Predictions of a model fitted to DFT for real and hypothetical materials (not simulated directly)

RuP₃ in P1̄, C replacing P (C_{P})
functional: ML-HSE
remark: further charges may be stable
transition level ε(0/+) measured from the VBM: 0.38 eV

Na₂MgSiSe₄ in C2, Na on the Se site (Na_{Se})
functional: ML-r²SCAN+rVV10 with HSE06 band edges
remark: further charges may be stable
transition level ε(0/+) measured from the VBM: 2.26 eV